Machine-learning estimates, not calculations

At the surrogate r²SCAN+rVV10 level, Pm-3m YPt3(111) on Ibam SiSe2(100) (remark: this method failed a lab check: work of separation) shows a work of separation per unit area of 0.66 J/m^2.
According to surrogate r²SCAN+rVV10, bcc K(100) with a pyrochlore Bi2Ru2O7(100) overlayer has a work of separation per unit area of 1.96 J/m^2.
According to surrogate r²SCAN+rVV10, cubic YbHg(110) with a tetragonal CoPt(100) overlayer has a work of separation per unit area of 3.54 J/m^2.
At the surrogate r²SCAN+rVV10 level, NiAl(110) in contact with Al-terminated V2AlC(0001) (remark: this method has passed no lab check, and failed one on pairs that react) shows an interface separation energy of 3.09 J/m^2.
At the surrogate r²SCAN+rVV10 level, orthorhombic OsAs2(010) with a β-Ta2N(11-2-1) overlayer (remark: this method failed a lab check: work of separation) shows a work of separation per unit area of 3.29 J/m^2.
According to surrogate r²SCAN+rVV10, Be(0001) in contact with WO3(−101) (remark: this method failed a lab check: a work of adhesion's change between two substrates) has an interface separation energy of 1.25 J/m^2.
At the surrogate r²SCAN+rVV10 level, cubic CoSi2(111) with a CsCl-type NdCd(110) overlayer shows a work of separation per unit area of 2.75 J/m^2.
According to surrogate r²SCAN+rVV10, cubic Cs2GeF6(111) with a 1T'-MoTe2(001) overlayer (remark: this method failed a lab check: work of separation) has a work of separation per unit area of 0.18 J/m^2.